Machine-learning estimates, not calculations

| crystal | method | remark | work of separation W_sep [J m⁻²] |
|---|---|---|---|
| MoN(11-20) (P63mc)/PrN(100) (Fm-3m) | ML-r2SCAN+rVV10 | this method failed a lab check: work of separation | 2.33 |
| Pt2Ge3(100) (Pnma)/Al(110) (Fm-3m) | ML-r2SCAN+rVV10 | - | 2.87 |
| P4/nmm WO3(001) on P63mc GaN(11-20) | ML-r2SCAN+rVV10 | - | 0.8 |
| I-42d CuAlS2(110) on P63/mmc MoTe2(0001) | ML-r2SCAN+rVV10 | - | 0.26 |
| BaSnO3(100) (Pm-3m)/AlGaAs2(100) (P-4m2) [zincblende (110)] | ML-r2SCAN+rVV10 | - | 1.65 |
| GdAlO3(001) (Pnma)/LiBr(110) (Fm-3m) | ML-r2SCAN+rVV10 | - | 1.3 |
| Y2C3(110) (I-43d)/TiAl(001) (P4/mmm) | ML-r2SCAN+rVV10 | - | 2.63 |
| Cu2CdSiSe4(010) (Pmn21)/AgCd2GaS4(010) (Pmn21) | ML-r2SCAN+rVV10 | - | 0.81 |
| Cmc21 Rb2S3(010) on I41/a CaWO4(001) | ML-r2SCAN+rVV10 | - | 0.52 |
| BeSe(110) (F-43m)/MgTiO3(01-12) (R-3) | ML-r2SCAN+rVV10 | - | 1.33 |
| Pb(001)/Y2Si2O7(110) (thortveitite structure) stack | ML-r2SCAN+rVV10 | this method failed a lab check: a work of adhesion's change between two substrates | 0.46 |
| Na(110) (Im-3m)/Hf3Te2(001) (I4/mmm) | ML-r2SCAN+rVV10 | - | 0.57 |
| Mo(110) (Im-3m)/LaAsTe(100) (Pnma) | ML-r2SCAN+rVV10 | this method failed a lab check: work of separation | 2.07 |
| Er(0001) (P63/mmc)/BaGeF6(11-20) (R-3m) | ML-r2SCAN+rVV10 | this method failed a lab check: work of separation | 2.96 |
| LaZn(110) (Pm-3m)/Y2C(10-14) (R-3m) | ML-r2SCAN+rVV10 | - | 1.52 |
| NaBr(110) (Fm-3m)/Ag2SO4(011) (Fddd) | ML-r2SCAN+rVV10 | - | 0.96 |